compound; functional; remark; Φ_Bn [eV]
Ti₂CCl₂–ML BiOI interface; ML-r2SCAN+rVV10 with HSE06 band edges; this method failed a lab check; -0.04